- AlxGa1−xAs (x = 0.0625)/Si1−xGex (x = 0.34375), strained to AlAs0.9375P0.0625 (001): ML-HSE06 + SOC (remark: this method failed a lab check) conduction-band edge of Si0.65625Ge0.34375 above that of Al0.0625Ga0.9375As -0.4 eV